Surrogate-model predictions

At the surrogate r2SCAN+rVV10 level, a film of tetragonal Ta<sub>2</sub>Ni (110) on cubic FeNi<sub>3</sub> (111) shows a work of separation of 5.3 J/m².
At the surrogate r2SCAN+rVV10 level, I4/mcm Ta2Si(101) on Pbca ZnSb(010) (remark: this method failed a lab check: work of separation) shows a work of separation of 2.41 J/m².